Approximate values: calculated results with some random noise added.

This section concerns C on Al's site next to interstitial H in α-Al2O3 (R-3c) (remark: C_Al–H_i(+2) may not be converged), whose metastable transition level ε(2+/+) measured down from the CBM in approximate HSE06 is about 3.5 eV.
Note that the approximate r2SCAN+rVV10 with HSE06 band edges hole injection barrier for orthorhombic FeSe2(101) with a delafossite PtCoO2(01-12) overlayer (remark: this method failed a lab check: a barrier's change between two metals on one substrate) is 0.40 eV.
System: a vacancy–F defect pair (V_Ga–F_O) in beta-Ga2O3 (C2/m) (remark: v_Ga(+2) can rearrange into a lower defect; the host may rearrange around v_Ga(+2); v_Ga can rearrange into a lower defect); functional: approximate HSE06; pairing energy (Fermi level at the host's own trapped hole's level, > 0 is attractive): about -1.1 eV.
The approximate HSE06 number for the energy of an interstitial at the interface relative to the main interface site of Na_i at the Si0.5Ge0.5/Si(111) heterointerface (areal density 1.95 × 10¹⁴ cm⁻²) (remark: the alloy is an ordered stand-in) is 0.03 eV.
Approximate r²SCAN segregation energy at the most favorable site for S in the Co matrix (T = 700 K): -1.67 eV.
This section concerns Cu_i migration in trigonal La2 O3 (P-3m1, hexagonal, q = +2, unpaired electrons: 1) (remark: The lowest form's or the saddle's largest moves, in the smaller cell and then in HSE06, add up to over 0.8 Å, so HSE06's value is less sure), whose upper limit of the migration energy for three-dimensional diffusion in approximate r²SCAN is 1.05 eV.
Our approximate HSE06 estimate of the highest solute-jump saddle-point energy E_sp for V_O-mediated F_O diffusion in tetragonal Hf1 O4 Si1 (I4_1/amd, zircon-type, q = +3) (remark: The guest and the vacancy have formal charges of one sign, so they may repel, and be kept together only by the definition; The r2SCAN search in 324 sites also met a path whose top is at only about 1.7 eV) is 2.9 eV.
For monolayer SnSe2 stacked on monolayer WTeSe (remark: this method failed a lab check: barrier for holes), approximate r2SCAN+rVV10 with HSE06 band edges gives the valence band offset ΔE_v (positive if lower in SnSe2) as about 1.01 eV.
What does approximate r²SCAN give for the solute–vacancy pair binding energy (negative = repulsive) of V_Au-mediated Re_Au diffusion in cubic Au (Fm-3m, fcc)? about 0.13 eV.
What does approximate HSE06 give for the metastable transition level ε(5+/4+) measured from the VBM of a Ta–N defect pair (Ta_Sn–N_O) in tetragonal rutile SnO2? about 0.29 eV.
Checked the approximate HSE06 conduction band offset ΔE_c (positive if lower in Ge) for the GaAs/Ge(001) heterointerface and got about -0.35 eV.
The approximate HSE06 prediction for the segregation energy E_seg from the In0.25Ga0.75N interior of Al in place of Ga or In at the interface of In0.25Ga0.75N on GaN(0001) (2.85×10¹⁴ per cm²) is about 0.00 eV.
